Values estimated by a neural network for known or invented materials (not simulated directly):

* orthorhombic Mg3Te2S (Imm2, No. 44), (100) face: ML-r2SCAN surface energy 0.4 J/m2
* Cr2Al13 (P-1), (023) surface: ML-r2SCAN surface energy 1.1 J/m2
* cubic Ra4O3 (Pm-3m, No. 221), (210) face: ML-r2SCAN+rVV10 surface energy 0.4 J/m2
* monoclinic Sr2CrTaO6 (P2_1/c, No. 14), (10-1) face: ML-r2SCAN+U surface energy 1.6 J/m2